Output of a DFT surrogate for known or invented materials.

compound, symmetry, system, method, remark, result
TaN(11−20) (ε-TaN structure)/Ca(111) interface, -, -, ML-r2SCAN+rVV10, this method failed a lab check, ideal work of separation 2.09 J m-2
Sr3MgGeN4, #52, -, ML-r2SCANh, -, ΔHf -0.81 eV/atom
1L-GeSe/Zr(0001) interface, -, -, ML-r2SCAN+rVV10, -, unrelaxed work of separation W_sep 4.72 J m-2
V5Sn5Bi, #156, -, ML-r2SCAN+rVV10, -, shear modulus G 46.8 GPa
NiCu4Au, C2/m, -, ML-r2SCAN meta-GGA, -, Drude plasma energy ħΩ_p 6.17 eV
TlGaTe2, I4/mcm, N on Te's site, ML-r2SCAN with HSE06 band edges, further charges may be stable, (+/0) CTL above the VBM 0.01 eV
a-Se0.57Te0.31As0.12, -, -, ML-r2SCAN+rVV10, a learned potential made the glass, elastic modulus 15.6 GPa
film of cubic PbTiO3(100) on orthorhombic MoO3(100), -, -, ML-r2SCAN+rVV10 with HSE06 band edges, -, valence band step from MoO3 to PbTiO3 2.66 eV
Pb4LuSb3O13, #160, -, ML-r2SCAN meta-GGA, -, ε(0) 37.4
Ba2DySbO6, P21/c, -, ML-r2SCAN meta-GGA, without LO-TO splitting, ω_max(Γ) 762 cm^-1
LiCaMnS3, P21/m, -, ML-r2SCAN meta-GGA, -, effective mass (holes) 1.83 m₀
I-4 Zr3Te(100) on I-4 Hg2GeSe4(001), -, -, ML-r2SCAN+rVV10 with HSE06 band edges, this method failed a lab check, n-type Schottky barrier height 0.24 eV
BaCa2Pt2Ge2, #166, -, ML-r2SCAN meta-GGA, -, ΔHf -0.87 eV/atom
Pd5Be4P(001) surface, #123, -, ML-r2SCAN meta-GGA, -, meta-GGA (r2SCAN) adsorption energy for *H -0.40 eV
Zr8Mn, C2/m, (10-1) surface, ML-r2SCAN meta-GGA, -, E_vac − EF 3.45 eV
Na3BeAlTlPdF11, #14, -, ML-r2SCAN meta-GGA, without LO-TO splitting, ω_max(Γ) 829 cm^-1